Surrogate-model predictions

Formula  Method  Remark  Work of separation [J/m²]
Ca(111)/LuPO4(100)  estimated r2SCAN+rVV10  this method failed a lab check: work of separation  1.12